Estimates, from a fitted model

# ML-estimated formation enthalpy [eV/atom]; ML-estimated highest phonon frequency ω_max [cm^-1]; ML-estimated melting temperature [K]; ML-estimated volume per atom [Å³]
CrNi3 (P63/mmc) = -0.01 282 1572 11.2
SbS = -0.27 302 866 25
Li2C4O9 = -1.7 1723 596 10.3
CuCo2Al = -0.22 339 1417 11.8
GaFe2 = -0.13 278 1352 12.5
Co2ZrGe = -0.60 241 1776 13.7
LaCo0.8Cu0.2O2.992 = -2.6 668 1823 11.4
SiPd3 = -0.62 334 1529 14.0
PrTeCl = -2.1 212 1527 27
Er2Br = -1.1 158 1607 27
NiRh2Ge = -0.41 242 1555 13.0
AuCNO = -0.04 2268 540 16.2
Na3PSe3 (R3c) = -0.9 372 822 25
Te3Y2 = -1.6 178 1798 34
Ni4Pt3O10 = -1.0 650 1670 10.3
MoMn2 = -0.05 325 1791 13.0
GaSmO3 (Pnma) = -3.1 682 2017 11.3
OsCl4 (osmium tetrachloride) = -0.57 446 473 25
Sc3Ir7Rh = -0.65 262 2164 15.2
MnRb2SeO5 = -1.7 915 1049 17.0
CuP0.25As0.75O5H3 = -1.3 2881 780 10.0
CsSF5 = -2.1 738 371 19.0
Sm3CsF10 = -4.2 483 1346 15.6
FeDy3O6 = -3.4 664 2201 13.3